## ZrMn₂O₆ (C2/m), (11-2) facet
ML-r2SCAN+U results
ionization energy: 6.8 eV

## NbAuMg₂O₆ (P2₁/m), (12-1) facet
ML-r2SCAN results
ionization energy: 6.9 eV

## KLuZrO4 (P-421m), (101) surface
ML-r2SCAN results
ionization energy: 4.8 eV

## GaKO₂ (Pbca), (010) facet
ML-r2SCAN results
ionization energy: 4.3 eV